Values estimated by a neural network for real and hypothetical materials

We ran ML-r2SCAN+U shifted to the HSE06 gap on La2Ca2O5 [Cm] and found that its onset of direct absorption at 10 per μm is 5.7 eV.
When Tl3SbO3 [Pmna] is calculated with ML-r2SCAN+U shifted to the HSE06 gap, the onset of direct absorption at 10 per μm is 2.6 eV.
We ran ML-r2SCAN+U shifted to the HSE06 gap on Tl2CsUBr6 [C2/m] and found that its onset of direct absorption at 10 per μm is 4.0 eV.
When Na2HfS3 [C2/m] is calculated with ML-r2SCAN shifted to the HSE06 gap, the onset of direct absorption at 10 per μm is 3.6 eV.
When Cs4Na2CaO4 [C2/m] is calculated with ML-r2SCAN shifted to the HSE06 gap, the onset of direct absorption at 10 per μm is 4.2 eV.
When TeC4N10H10Cl2 [P-1] is calculated with ML-r2SCAN+rVV10 shifted to the HSE06 gap, the onset of direct absorption at 10 per μm is 4.3 eV.
When (NH4)2TiAs4O13 [P-1] is calculated with ML-r2SCAN+rVV10 shifted to the HSE06 gap, the onset of direct absorption at 10 per μm is 5.3 eV.
When CsWF6 [P-1] is calculated with ML-r2SCAN+U shifted to the HSE06 gap, the onset of direct absorption at 10 per μm is 6.5 eV.
When RaBrF [P4/nmm] is calculated with ML-r2SCAN+rVV10 shifted to the HSE06 gap, the onset of direct absorption at 10 per μm is 7.1 eV.
When InRhSe3 [Pnma] is calculated with ML-r2SCAN+rVV10 shifted to the HSE06 gap, the onset of direct absorption at 10 per μm is 2.1 eV.
When GaCeO3 [Pnma] is calculated with ML-r2SCAN shifted to the HSE06 gap, the onset of direct absorption at 10 per μm is 5.7 eV.
We ran ML-r2SCAN shifted to the HSE06 gap on Ca2Sc4Zn7N10 [Pca2_1] and found that its onset of direct absorption at 10 per μm is 3.5 eV.
When Ag7TiF12 [P-1] is calculated with ML-r2SCAN+U shifted to the HSE06 gap, the onset of direct absorption at 10 per μm is 1.3 eV.
When Mg4Ti2Cu6Sb3As3 [P-1] is calculated with ML-r2SCAN shifted to the HSE06 gap, the onset of direct absorption at 10 per μm is 1.3 eV.
When KCaMoF6 [P-31c] is calculated with ML-r2SCAN+U+rVV10 shifted to the HSE06 gap, the onset of direct absorption at 10 per μm is 8.1 eV.
When RbTl4Cl5 [C2/m] is calculated with ML-r2SCAN+rVV10 shifted to the HSE06 gap, the onset of direct absorption at 10 per μm is 4.3 eV.
We ran ML-r2SCAN+U+rVV10 shifted to the HSE06 gap on TlMo2S2Cl7 [Pmmn] and found that its onset of direct absorption at 10 per μm is 3.0 eV.
We ran ML-r2SCAN shifted to the HSE06 gap on FeY2S4 [I-42m] and found that its onset of direct absorption at 10 per μm is 3.1 eV.
We ran ML-r2SCAN+U shifted to the HSE06 gap on MnAsF5 [Immm] and found that its onset of direct absorption at 10 per μm is 5.7 eV.
We ran ML-r2SCAN shifted to the HSE06 gap on NaSbTeO6 [P-31c] and found that its onset of direct absorption at 10 per μm is 5.4 eV.
When Ni3Mo2O9 [C2/c] is calculated with ML-r2SCAN shifted to the HSE06 gap, the onset of direct absorption at 10 per μm is 3.9 eV.
When Ba7HgFe6F34 [C2/m] is calculated with ML-r2SCAN+U shifted to the HSE06 gap, the onset of direct absorption at 10 per μm is 6.0 eV.
We ran ML-r2SCAN+rVV10 shifted to the HSE06 gap on Ce2IBrO2 [I4/mmm] and found that its onset of direct absorption at 10 per μm is 5.9 eV.
When C30H22Co2Br4O10 [P-1] is calculated with ML-r2SCAN+rVV10 shifted to the HSE06 gap, the onset of direct absorption at 10 per μm is 3.9 eV.